Estimates from a network trained on simulations

Calculations on O substituting for P in Mg2Si2AsP3 (C2, #5) (at the defect's most favorable μ limit) with ML-r2SCAN with HSE06 band edges (remark: further charges may be stable) yield a defect formation energy at the valence band maximum (q = +1) of 1.12 eV.
With ML-r2SCAN with HSE06 band edges, we obtain for Ga substituting for Zn in Zn2SiS2 (Imm2, #44) (at the defect's most favorable μ limit) (remark: further charges may be stable) a defect formation energy at the valence band maximum (q = +1) of -0.02 eV.
Calculations on Cl substituting for S in tetragonal copper(I) sulfide (at the defect's most favorable μ limit) with ML-r2SCAN with HSE06 band edges (remark: further charges may be stable) yield a defect formation energy at the valence band maximum (q = +1) of 0.29 eV.
Calculations on La substituting for Hg in MgHgSe2 (P-4m2, #115) (at the defect's most favorable μ limit) with ML-r2SCAN+rVV10 with HSE06 band edges (remark: further charges may be stable) yield a defect formation energy at the valence band maximum (q = +1) of 0.26 eV.
Calculations on interstitial Te in Al4SnSb2Te (P-42m) (in the growth that favours it most) with ML-r2SCAN with HSE06 band edges (remark: further charges may be stable) yield a defect formation energy at the valence band maximum (q = +1) of 2.39 eV.
Calculations on As substituting for Se in Th2Se5 (Pbcn, #60) (at the defect's most favorable μ limit) with ML-r2SCAN with HSE06 band edges (remark: further charges may be stable) yield a defect formation energy at the valence band maximum (q = +1) of 1.61 eV.
With ML-r2SCAN+rVV10 with HSE06 band edges, we obtain for Br on Se's site in V2Se9 (I41/acd) (in the growth that favours it most) (remark: further charges may be stable) a defect formation energy at the valence band maximum (q = +1) of 0.72 eV.
Calculations on Y substituting for Cd in HgCd2S3 (Cc, #9) (at the defect's most favorable μ limit) with ML-r2SCAN+rVV10 with HSE06 band edges (remark: further charges may be stable) yield a defect formation energy at the valence band maximum (q = +1) of -0.14 eV.